amorphous C₀.₆₈S₀.₂₆H₀.₀₆ (2.234 g/cm3) by ML-r²SCAN+rVV10 (remark: a learned potential made the glass; the potential biases the coordination) => mean coordination 3.0
monoclinic RbNaBi₂Mo₃WO₁₆ (space group C2/c) by ML-r²SCAN + SOC => linear spin-splitting coefficient of the conduction band 0.0000 eV Å
BaMg2Sn3 (space group C2/m) by ML-r2SCAN => small-sphere absorption in water over the 400–700 nm range 11.9 μm²/μm³
amorphous ZrGaOxNy (Zr:Ga = 68:32, O:N = 15:85) by ML-r²SCAN+rVV10 (remark: a learned potential made the glass) => average cation CN 5.21
triclinic Ni₂GeAs₂Se₉O₄ (space group P1) by ML-r²SCAN+U shifted to the HSE06 gap => predicted E_onset − Eg 0.159 eV
beta-Mn-type W₃Al₂C by ML-r2SCAN => interband part of Im ε(ω) at a photon energy of 1 eV 49.9
orthorhombic CuInZrSeS₂ (space group Cmcm) by ML-r²SCAN shifted to the HSE06 gap => refractive index along the c axis at 589 nm 4.25
tetragonal La₂Ni₃ZnSb₄ (space group P4̄m2) by ML-r2SCAN => position of the lowest plasmon resonance 14.6 eV
monoclinic C₁₂H₁₆INO₂S (space group P2₁) by ML-r²SCAN+rVV10 => conduction-band density-of-states effective mass 6.9 m_e
tetragonal Y₃V₃Ga₈Au₄ (space group P4̄2m) by ML-r2SCAN => ν 0.304
trigonal Ti₃CrN₂Se₂ (space group P3m1) by ML-r2SCAN => 11 component of the elastic stiffness tensor in Voigt notation 265 GPa
orthorhombic Li₄Zn₆Cu₃Ag₂Au₃ (space group Cmmm) by ML-r2SCAN => interband part of Im ε(ω) at a photon energy of 0.5 eV 112